Surrogate-model predictions

## Ca (111)/Ni2Si (100) (Co2Si type)
estimated r2SCAN+rVV10 results
remark: this method has passed no lab check, and failed one on pairs that react
interfacial cleavage energy: 2.65 J/m2

## AgMg (110)/V2C (111) (ζ-Fe2N type)
estimated r2SCAN+rVV10 results
remark: this method has passed no lab check, and failed one on pairs that react
interfacial cleavage energy: 2.35 J/m2

## film of C15 NdPt2 (110) on orthorhombic HfGeTe4 (010)
estimated r2SCAN+rVV10 results
remark: this method failed a lab check: work of separation
work of separation (WoS): 1.41 J/m2

## film of hexagonal Tb (0001) on hexagonal LaZn5 (0001)
estimated r2SCAN+rVV10 results
work of separation (WoS): 2.94 J/m2

## film of fcc Co (111) on monoclinic Pt6Si5 (001)
estimated r2SCAN+rVV10 results
work of separation (WoS): 4.2 J/m2

## film of hexagonal InGaO3 (0001) on hexagonal ZnO (11-20)
estimated r2SCAN+rVV10 results
work of separation (WoS): 1.79 J/m2

## film of cubic Pd3Sn (111) on tetragonal Sr2Nb5O9 (001)
estimated r2SCAN+rVV10 results
work of separation (WoS): 1.41 J/m2

## film of tetragonal NbP (103) on monoclinic InTaO4 (110)
estimated r2SCAN+rVV10 results
remark: this method failed a lab check: work of separation
work of separation (WoS): 1.28 J/m2

## film of hexagonal LaGa2 (0001) on rhombohedral Ga2O3 (10-11)
estimated r2SCAN+rVV10 results
remark: this method failed a lab check: work of separation
work of separation (WoS): 2.98 J/m2

## Fd-3m LuRh2(100) on P4/nmm ZrSiS(001)
estimated r2SCAN+rVV10 results
work of separation (WoS): 1.94 J/m2

## film of cubic MgAl2O4 (100) on orthorhombic SrSnO3 (010)
estimated r2SCAN+rVV10 results
work of separation (WoS): 2.46 J/m2

## Pt (001)/CaTiO3 (001) (orthorhombic perovskite type)
estimated r2SCAN+rVV10 results
remark: this method failed a lab check: a work of adhesion's change between two substrates
interfacial cleavage energy: 1.29 J/m2

## Be (0001)/N-ended Ta2N (11−21) (ε-Fe2N type)
estimated r2SCAN+rVV10 results
remark: this method has passed no lab check, and failed one on pairs that react
interfacial cleavage energy: 2.68 J/m2

## Hf (0001)/Ta3N5 (110) (pseudobrookite type)
estimated r2SCAN+rVV10 results
remark: this method failed its lab check
interfacial cleavage energy: 3.23 J/m2

## Mg (0001)/Ta2C (01−12) (anti-CdI2 type)
estimated r2SCAN+rVV10 results
remark: this method has passed no lab check, and failed one on pairs that react
interfacial cleavage energy: 2.57 J/m2

## film of cubic Rb2Te (110) on rhombohedral CuInO2 (01-12)
estimated r2SCAN+rVV10 results
work of separation (WoS): 0.79 J/m2

## Fm-3m Ir(100) on I-42d CdGeAs2(100)
estimated r2SCAN+rVV10 results
remark: this method failed a lab check: work of separation
work of separation (WoS): 3.48 J/m2

## film of cubic AuZn (111) on bcc Li (111)
estimated r2SCAN+rVV10 results
work of separation (WoS): 2.72 J/m2

## film of C15 YPt2 (111) on hexagonal NbB2 (0001)
estimated r2SCAN+rVV10 results
work of separation (WoS): 5.06 J/m2

## film of cubic LaAlO3 (110) on hexagonal GaN (11-20)
estimated r2SCAN+rVV10 results
work of separation (WoS): 0.94 J/m2

## film of orthorhombic Au2O3 (010) on orthorhombic Ta3N5 (001)
estimated r2SCAN+rVV10 results
work of separation (WoS): 3.49 J/m2

## Al3Sc (111)/BiOCl (001) (matlockite type)
estimated r2SCAN+rVV10 results
remark: this method failed a lab check: a work of adhesion's change between two substrates
interfacial cleavage energy: 0.44 J/m2

## film of bcc Li (110) on cubic RhSi (110)
estimated r2SCAN+rVV10 results
work of separation (WoS): 2.4 J/m2

## Fm-3m ScN(100) on Fm-3m CaTe(100)
estimated r2SCAN+rVV10 results
work of separation (WoS): 0.43 J/m2